Calculated results with some random noise added

m-ZrO2, defect pair of interstitial F and a Sr-for-Zr substitution | approximate HSE06 hybrid DFT (remark: Sr_Zr–F_i(-1) can rearrange into a lower defect; the host may rearrange around Sr_Zr–F_i(-1); Sr_Zr–F_i can rearrange into a lower defect) | transition level ε(-/3-) measured down from the CBM 3.01 eV
TiC (Fm-3m), Ru migration by the vacancy mechanism, rock-salt, on Ti's site, paired with a vacancy of Ti | approximate r2SCAN meta-GGA (remark: The search reached its limit of time before it had tried every likely hop, so a lower path is likelier than usual; The C atoms round a vacancy of Ti can bond to each other in many ways, of which a search meets only some) | energy barrier for three-dimensional migration 5.11 eV
ZnTe (zinc telluride), interstitial Li diffusion, singly positive | approximate HSE06 hybrid DFT | energy barrier for three-dimensional migration 0.05 eV
rhombohedral LaAlO3 (R-3c), Si on Al's site next to interstitial H | approximate HSE06 hybrid DFT | association energy for neutral defects (> 0 is attractive) 2.23 eV
TiO2 (titanium oxide) (I41/amd), vacancy-mediated Y diffusion on the Ti sublattice, anatase, net charge -5 | approximate HSE06 hybrid DFT (remark: The guest and the vacancy have formal charges of one sign, so they may repel, and be kept together only by the definition) | barrier to migration in the [0 1 0] direction 2.31 eV
BN (F-43m), Si on B's site next to a vacancy of B | approximate HSE06 hybrid DFT (remark: v_B(-3) may not be converged) | association energy for Si_B^+ + Va_B^3- -> (Si_B–Va_B)^2- (> 0 is attractive) 3.07 eV
HfZrO4 (hafnium zirconium oxide) (Pc), defect pair of a N-for-O substitution and a La-for-Hf substitution, ordered alloy | approximate HSE06 hybrid DFT | association energy for EF at the CBM (> 0 is attractive) -0.28 eV
monoclinic HfO2 (P21/c), Ta on Hf's site next to interstitial H | approximate HSE06 hybrid DFT | transition level ε(0/-) measured from the VBM 4.57 eV
SiC (P63mc), interstitial Ge diffusion, 4H, net charge 0 | approximate r2SCAN meta-GGA | migration energy in the (0 0 1) plane 2.21 eV
α-Al2O3, defect pair of a Hf-for-Al substitution and a Ca-for-Al substitution | approximate HSE06 hybrid DFT (remark: some electrons of Hf_Al(-2) may be the host's own) | association energy for EF at the CBM (> 0 is attractive) 0.06 eV
cuprite Cu2O, defect pair of a Mg-for-Cu substitution and a Cl-for-O substitution | approximate HSE06 hybrid DFT (remark: Cl_O–Mg_Cu(0) can rearrange into a lower defect; Cl_O–Mg_Cu can rearrange into a lower defect) | transition level ε(+/0) measured from the VBM 0.52 eV
HfSiO4 (I41/amd), defect pair of a Ti-for-Hf substitution and a N-for-O substitution | approximate HSE06 hybrid DFT (remark: N_O–Ti_Hf(+4) may not be converged; the host may rearrange around N_O–Ti_Hf(+4)) | association energy for N_O^4+ + Ti_Hf^0 -> (N_O–Ti_Hf)^4+ (> 0 is attractive) 1.5 eV
GaAs (gallium arsenide), defect pair of a Si-for-As substitution and an O-for-As substitution | approximate HSE06 hybrid DFT (remark: the host may rearrange around O_As–Si_As(-2)) | transition level ε(0/2-) measured from the VBM 1.46 eV
MgO (magnesium oxide), defect pair of an Al-for-Mg substitution and an Al-for-Mg substitution | approximate HSE06 hybrid DFT | association energy for Al_Mg^+ + Al_Mg^+ -> (Al_Mg–Al_Mg)^2+ (> 0 is attractive) -0.56 eV
InGaAs2 (P-4m2), Ni migration by the interstitial mechanism, ordered zinc-blende, charge +1, unpaired electrons: 1 | approximate r2SCAN meta-GGA (remark: The search reached its limit of time before it had tried every likely hop, so a lower path is likelier than usual) | migration energy in the (0 0 1) plane 0.13 eV
Mo, interstitial C diffusion | approximate r2SCAN meta-GGA | energy barrier for three-dimensional migration 0.86 eV
In2O3 (indium oxide) (Ia-3), interstitial Cu diffusion, bixbyite, singly positive | approximate r2SCAN meta-GGA | energy barrier for three-dimensional migration 0.25 eV
wurtzite AlN (P63mc), Ca on Al's site next to a vacancy of N | approximate HSE06 hybrid DFT | association energy for Ca_Al^- + Va_N^0 -> (Ca_Al–Va_N)^- (> 0 is attractive) 1.21 eV
GaN (gallium nitride), interstitial Cr diffusion, triply positive, unpaired electrons: 3 | approximate HSE06 hybrid DFT | migration energy in the (0 0 1) plane 1.37 eV
Sc2O3 (scandium oxide) (Ia-3), interstitial P diffusion, bixbyite, net charge +5 | approximate HSE06 hybrid DFT (remark: r2SCAN's barrier changed by -0.66 eV from the smaller supercell to the larger, so it may not be converged in the cell's size) | energy barrier for three-dimensional migration 1.89 eV
low quartz (SiO2), defect pair of interstitial Cu and a C-for-O substitution | approximate HSE06 hybrid DFT | transition level ε(2+/+) measured from the VBM 0.98 eV
ZnO (zinc oxide), defect pair of a native Zn interstitial and a Cu-for-Zn substitution | approximate HSE06 hybrid DFT | association energy for Cu_Zn^0 + Zn_i^2+ + e⁻ -> (Cu_Zn–Zn_i)^+ (> 0 is attractive) 2.32 eV
CdTe (cadmium telluride), defect pair of a vacant Cd site and a F-for-Te substitution | approximate HSE06 hybrid DFT | transition level ε(+/-) measured from the VBM 0.28 eV
CaF2 (Fm-3m), La on Ca's site next to interstitial H | approximate HSE06 hybrid DFT | association energy for neutral defects (> 0 is attractive) 3.83 eV
Ge, defect pair of interstitial O and a Bi substitutional | approximate HSE06 hybrid DFT | association energy for Bi_Ge^+ + O_i^0 -> (Bi_Ge–O_i)^+ (> 0 is attractive) 0.16 eV
SnO2 (P42/mnm), Si migration by the interstitial mechanism, rutile, charge +4 | approximate r2SCAN meta-GGA (remark: In r2SCAN a form with the displaced host atom further from the guest, or the host further rearranged, lies up to 0.2 eV below the lowest compact form) | barrier to migration in the [0 0 1] direction 0.45 eV
ZnSe (zinc selenide), interstitial Cl diffusion, singly negative | approximate HSE06 hybrid DFT | energy barrier for three-dimensional migration 1.15 eV
GeO2 (P42/mnm), Cu migration by the interstitial mechanism, rutile, charge +2, unpaired electrons: 1 | approximate r2SCAN meta-GGA | barrier to migration in the [0 0 1] direction 0.28 eV
AlAs (aluminum arsenide), interstitial B diffusion, singly positive | approximate r2SCAN meta-GGA | energy barrier for three-dimensional migration 0.52 eV
SnO (P4/nmm), Cr migration by the interstitial mechanism, tetragonal, charge 0, unpaired electrons: 2 | approximate r2SCAN meta-GGA (remark: At the lowest form or the saddle a carrier is only weakly bound, and spreads over much of the supercell; If the spin changes on the way, to 4 unpaired electrons, the barrier in r2SCAN in the smaller cell could be as low as 1.52 eV) | migration energy in the (0 0 1) plane 1.54 eV
Rh, vacancy-mediated Sn diffusion on the Rh sublattice | approximate r2SCAN meta-GGA | energy barrier for three-dimensional migration 2.1 eV
2H-WS2 (P63/mmc), defect pair of a vacant S site and a C-for-S substitution | approximate HSE06 hybrid DFT | association energy for C_S^0 + Va_S^0 -> (C_S–Va_S)^0 (> 0 is attractive) 1.26 eV